Machine-learning estimates, not calculations

* ZrMo2(111)/SnS(100) stack: ML-estimated r2SCAN+rVV10 (remark: this method failed a lab check: work of separation) work of separation 2.46 J/m²
* TmIn3(111)/CuInTe2(103) stack: ML-estimated r2SCAN+rVV10 (remark: this method failed a lab check: work of separation) work of separation 1.11 J/m²
* Pnma YScO3(110) on R-3m Bi2Te2S(0001): ML-estimated r2SCAN+rVV10 work of separation 0.36 J/m²
* Cd(0001) on BN(110) (zinc blende structure): ML-estimated r2SCAN+rVV10 (remark: this method failed its lab check) work of separation 0.64 J/m²
* V2AlC(0001)/Na(111) stack: ML-estimated r2SCAN+rVV10 work of separation 1.48 J/m²
* TiN(100)/RuB2(001) stack: ML-estimated r2SCAN+rVV10 work of separation 3.29 J/m²
* Mn2Au(001)/Ba3SnO(100) stack: ML-estimated r2SCAN+rVV10 work of separation 1.62 J/m²
* Ni3Si(100)/LaCuO3(01-12) stack: ML-estimated r2SCAN+rVV10 work of separation 3.92 J/m²
* I41md NbP(103) on Fm-3m Pt(100): ML-estimated r2SCAN+rVV10 work of separation 4.15 J/m²
* I-43m Pd16S7(110) on R-3m RbNdS2(10-14): ML-estimated r2SCAN+rVV10 (remark: this method failed a lab check: work of separation) work of separation 1.11 J/m²
* I41md TaAs(103) on P63/mmc Lu(10-10): ML-estimated r2SCAN+rVV10 work of separation 3.01 J/m²
* Pnma Nb2C(100) on P63/mcm Sc5Si3(0001): ML-estimated r2SCAN+rVV10 work of separation 3.47 J/m²
* hexagonal CdSe(10-10)/PtS(101) stack: ML-estimated r2SCAN+rVV10 work of separation 1.16 J/m²
* Fe(110) on W5Si3(101) (W5Si3 structure): ML-estimated r2SCAN+rVV10 (remark: this method has passed no lab check, and failed one on pairs that react) work of separation 4.61 J/m²
* tetragonal GeO2(100)/RbN3(001) stack: ML-estimated r2SCAN+rVV10 work of separation 0.47 J/m²
* Mg(0001)/NiSb(10-11) stack: ML-estimated r2SCAN+rVV10 work of separation 1.98 J/m²